ML-r2SCAN predicts that Ca2Y2Ni21Ge24Rh (P-31c) has an interband ε2 (5 eV) of 11.
ML-r2SCAN predicts that Ta2Rh9Pt (P4/mmm) has an interband ε2 (5 eV) of 8.1.
ML-r2SCAN predicts that O9Cu2Zr (P4/mmm) has an interband ε2 (5 eV) of 1.5.
ML-r2SCAN predicts that Nb2TmCBi (P4/mmm) has an interband ε2 (5 eV) of 11.